# Values estimated by a neural network for possibly hypothetical materials (not calculations)

When CoFeBC glass (atomic ratio Co:Fe:B:C = 53:15:18:14) is calculated with ML-r2SCAN meta-GGA (remark: a learned potential made the glass; the modulus is about 15% above a fully relaxed glass's), the Young's modulus of elasticity is 192 GPa.
When Ba(C3H2O3N3)2·2H2O (P-1) is calculated with ML-r2SCAN meta-GGA, the low-frequency dielectric constant is 5.43.
When the K2NiF4-type Sr2TiO4(001)/AgMg(110) interface is calculated with ML-r²SCAN+rVV10 with HSE06 band edges, the Schottky barrier Φ_n is 0.25 eV.
When amorphous Ge55Se45 is calculated with ML-r²SCAN+D3 (remark: a learned potential made the glass), the predicted band gap excluding tail states is 1.36 eV.
When the ZnSe(110)/CuBSe2(101) heterointerface is calculated with ML-r²SCAN+rVV10 with HSE06 band edges, the valence band offset E_v(ZnSe) − E_v(CuBSe2) is -0.86 eV.
When C28H26Ge2N4O10 (P-1) is calculated with ML-r²SCAN+rVV10, the effective mass of a hole (m*_h) is 10.3 m_e.
When monoclinic Au2GeAl (100) (P2_1/m, no. 11) is calculated with ML-r2SCAN meta-GGA, the surface energy γ is 0.69 J m-2.
We ran ML-r2SCAN meta-GGA on monoclinic Ag2Ru3O8 (100) (C2/m, no. 12) and found that its VBM depth below vacuum is 4.98 eV.